Machine-learning estimates, not calculations

According to ML-DFT-HSE06, Na on Hf's site next to interstitial Na in monoclinic HfO2 (space group P21/c) has a binding energy (positive if they attract) (Na_Hf(-3) + Na_i(+1) → Na_Hf–Na_i(-2)) of 1.37 eV.

According to estimated DFT-r2SCAN, Sn migration by the vacancy mechanism in SiC (space group F-43m) (3C, on Si's site, paired with a vacancy of Si, charge -2) has a migration barrier of 3.65 eV.